Machine-learned estimates follow: all values approximate what the named method would give, and none is a calculation or measurement. Some random noise has been added.

Evaluating the interfacial work of separation (both surfaces relaxed, impurity retained by the one that binds it more strongly) for a film of Ag (111) on ReB₂ (11-20) with an amount of Ti equivalent to 0.20 ML at the interface (remark: this method has passed no lab check, and failed one on pairs that react) with ML-predicted r2SCAN+rVV10 gives 2.8 J/m².
For a system consisting of Ba (110) bonded to Ni₂Si (100) with F at a coverage of 1/2 ML in between (remark: this method has passed no lab check, and failed one on pairs that react), the ML-predicted r2SCAN+rVV10 interfacial work of separation is 2.3 J/m².
Here the total binding energy (fully separated minus clustered, neutral charge states throughout) for the In2Ge2V cluster in Si (silicon) is given by ML-predicted HSE06 as about 4.5 eV.
Using ML-predicted HSE06, we find that the binding energy of the complex (positive = bound) for neutral defects for a nitrogen interstitial next to a hafnium interstitial in diamond cubic elemental silicon (Fd3̄m) is about 2.44 eV.
The ML-predicted r2SCAN+rVV10 value of the relaxed separation energy per unit area for a layer of W (110) on a substrate of ZrC (110) with 0.56 ML of S sandwiched between them (remark: this method has passed no lab check, and failed one on pairs that react) is 1.5 J/m².
Q: What is the ML-predicted r2SCAN segregation energy (best interface site versus semiconductor bulk, negative values favour pile-up) for the Sb-on-Ge substitution located at the Ge (110)/HfSi boundary (remark: an idealized interface)? A: -1.30 eV.
System: an interface between Bi and Ge (111) containing C on the Ge sublattice (remark: an idealized interface); functional: ML-predicted r2SCAN; segregation energy (negative when the best interface site is more stable than a site inside the semiconductor): about 0.45 eV.
Estimated relaxed work of separation (impurity left on the energetically preferred surface) for Cu (001) on Ta-terminated TaB₂ (0001) with B impurities at 1.1e15 cm⁻² trapped beneath the film (remark: not checked against measurements) (ML-predicted r2SCAN): about 3.9 J/m².
The predicted complex binding energy (neutral defects, energy cost of separating the pair) for a B interstitial adjacent to a substitutional P impurity at the Ge site in zinc-blende SiGe (ordered alloy), using ML-predicted HSE06, is about 2.0 eV.
For the work of separation (relaxed, with the impurity staying on whichever surface gives the lower energy) of a film of Nb (110) on polar orthorhombic hafnia-structured HfO₂ (210) with 3.5 atoms of Cr per square nanometre at the interface (remark: not checked against measurements), ML-predicted r2SCAN yields 1.8 J/m².
The entry for interstitial Cr trapped by the Sb3V cluster in diamond-cubic germanium (No. 227) records the ML-predicted HSE06 trap binding energy (last interstitial only, all species neutral, positive if trapped) as 1.7 eV.
[ML-predicted r2SCAN] The relaxed work of separation (impurity left on the energetically preferred surface) for the Ce (001)/Zr-terminated ZrB₂ (0001) interface after the addition of 4.8e14 Mn atoms per square centimetre (remark: not checked against measurements) is 2.9 J/m².
